Predictions of a model fitted to DFT for real and hypothetical materials

## cubic cesium zirconium selenide Cs4ZrSe4 [P-43n]
ML-r2SCAN+rVV10 results
bulk modulus K: 17 GPa

## hexagonal zinc oxide ZnO [P6_3mc], aluminum atom occupying a zinc lattice site
ML-r2SCAN with HSE06 band edges results
remark: further charges may be stable
E(+/0) - E_VBM: 2.4 eV

## tetragonal Hg2GeTe4 [I-42m]
ML-DFT (r2SCAN) results
average electron effective mass: 0.16 m_e

## hexagonal Ti [P6_3/mmc], isolated Sn solute atom
ML-DFT (r2SCAN) results
solution energy relative to the elemental solute: -1.1 eV

## monoclinic Ag2CdSiSe3S(010) [Cm]
ML-DFT (r2SCAN) results
E_surf: 0.4 J/m^2

## SiC [P63mc], Cr on Si's site
ML-r2SCAN with HSE06 band edges results
remark: further charges may be stable
E(+/0) - E_VBM: 0.4 eV

## gallium arsenide/Al0.25Ga0.75As0.125P0.875, pseudomorphic on GaAs(001)
ML-HSE06 + spin-orbit coupling results
remark: this method failed a lab check
CBO (second layer − the first layer): 0.0 eV

## YPb2/4H-SiC(0001)
ML-r2SCAN with HSE06 band edges results
remark: this method failed a lab check
Φ_Bn: 1.4 eV